ML estimates for materials that may not exist

Formula; Symmetry; Case; Method; Result
Zn6Pd3O6(BO3)2; #65; (171) facet; ML-r2SCAN; ionization potential 5.3 eV
LiScSi2O6; #14; -; ML-PBEsol+U; electronic permittivity 3.2
RbLaPdO3 (rubidium lanthanum palladium oxide); #12; -; ML-HSE06; predicted band gap 2.1 eV
RbGaGe (rubidium gallium germanide); #129; (101) facet; ML-r2SCAN; surface energy 0.3 J/m²